Estimates, from a fitted model

Columns: ML-estimated atomic volume [Å³]; ML-estimated Young's modulus [gigapascals]; ML-estimated melting point [kelvin]; ML-estimated incompressibility [gigapascals]
IInK₆Te₄, 39.8 20 1039 15.5
BaGeNiSe₄, 26.1 46 1209 34.1
H₂HgO₆Se₂, 13.25 32 564 29.1
Br₄NaNd (P-1), 31.6 22 812 19.3
AgCu₃O₁₂P₄, 12.51 55 871 51
KO₃SbSr, 19.39 51 1191 35.9
F₆Rb₃W, 19.53 34 1001 33.5
CaGd₂Ge₃O₁₀, 13.28 120 1708 123
BaCu₇K₃O₆, 17.65 45 1202 43.6
H₅LiO₁₄Rb₂Si₄Zn₂, 12.39 59 1027 44.8
C₂N₂S₂Te, 20.9 17 464 11.3
NdCCrO6 (P21/c), 12.96 80 1380 85